# Surrogate-model predictions for possibly hypothetical materials

Calculations on glassy Si18.1Zr10.9La8.7O44.9N17.4 with ML-r²SCAN+rVV10 (remark: a learned potential made the glass) yield a mass per unit volume of 4.54 g/cc.

Calculations on glassy Al25.7Mg17.9O56.4 with ML-r²SCAN+rVV10 (remark: a learned potential made the glass) yield a mass per unit volume of 3.02 g/cc.

With ML-r²SCAN, we obtain for a film of MoB on BP(110) an interfacial energy of 2.38 J/m2.

Calculations on the (101) facet of Ta2TeCS in Cm, No. 8 with ML-r²SCAN yield a work function φ of 4.68 eV.